| formula | theory | remark | Ec − EF at the interface [eV] |
|---|---|---|---|
| Au(110)/monolayer BiOCl junction | ML-r2SCAN+rVV10 with HSE06 band edges | this method failed a lab check | -0.09 |
| Sb(01-12)/monolayer PtS2 junction | ML-r2SCAN+rVV10 with HSE06 band edges | this method failed a lab check | 0.62 |
| Ag(111)/monolayer HfS2 junction | ML-r2SCAN+rVV10 with HSE06 band edges | this method failed a lab check | 0.24 |
| Pb(111)/monolayer MoTe2 junction | ML-r2SCAN+rVV10 with HSE06 band edges | this method failed a lab check | 0.44 |
| In(001)/monolayer WS2 junction | ML-r2SCAN+rVV10 with HSE06 band edges | this method failed a lab check | 0.48 |
| Td-WTe2/monolayer BiOI junction | ML-r2SCAN+rVV10 with HSE06 band edges | this method failed a lab check | -0.10 |
| NiSi2(111)/monolayer ZrS2 junction | ML-r2SCAN+rVV10 with HSE06 band edges | this method failed a lab check | 0.41 |
| Al(100)/monolayer SnSe junction | ML-r2SCAN+rVV10 with HSE06 band edges | this method failed a lab check | 0.70 |
| VTe2/monolayer PtS2 junction | ML-r2SCAN+rVV10 with HSE06 band edges | this method failed a lab check | 0.74 |
| Cd(10-10)/monolayer MoSSe (Se side down) junction | ML-r2SCAN+rVV10 with HSE06 band edges | this method failed a lab check | 0.68 |
| Ti(0001)/monolayer MoTe2 junction | ML-r2SCAN+rVV10 with HSE06 band edges | this method failed a lab check | 0.62 |
| ZrSiSe/monolayer PdS2 junction | ML-r2SCAN+rVV10 with HSE06 band edges | this method failed a lab check | 0.92 |
| PtTe/monolayer BiOCl junction | ML-r2SCAN+rVV10 with HSE06 band edges | this method failed a lab check | 0.15 |
| PtTe/monolayer SnO junction | ML-r2SCAN+rVV10 with HSE06 band edges | this method failed a lab check | 2.38 |
| Pt(110)/monolayer TiS3 junction | ML-r2SCAN+rVV10 with HSE06 band edges | this method failed a lab check | 0.23 |
| Re(0001)/monolayer GeSe junction | ML-r2SCAN+rVV10 with HSE06 band edges | this method failed a lab check | 0.90 |
| Zr(0001)/monolayer SnSe junction | ML-r2SCAN+rVV10 with HSE06 band edges | this method failed a lab check | 0.84 |
| Td-MoTe2/monolayer WSi2N4 junction | ML-r2SCAN+rVV10 with HSE06 band edges | this method failed a lab check | 1.68 |
| Sn(101)/monolayer PtS2 junction | ML-r2SCAN+rVV10 with HSE06 band edges | this method failed a lab check | 0.78 |
| ZrSiS/monolayer PdS2 junction | ML-r2SCAN+rVV10 with HSE06 band edges | this method failed a lab check | 0.83 |
| Ti3C2Cl2/monolayer BiOCl junction | ML-r2SCAN+rVV10 with HSE06 band edges | this method failed a lab check | -0.02 |
| Os(10-10)/monolayer GaSe junction | ML-r2SCAN+rVV10 with HSE06 band edges | this method failed a lab check | 0.99 |
| Ti3C2Cl2/monolayer MoSSe (Se side down) junction | ML-r2SCAN+rVV10 with HSE06 band edges | this method failed a lab check | 1.00 |
| monolayer WSe2 on NiSi2(111) | ML-r2SCAN+rVV10 with HSE06 band edges | this method failed a lab check | 0.94 |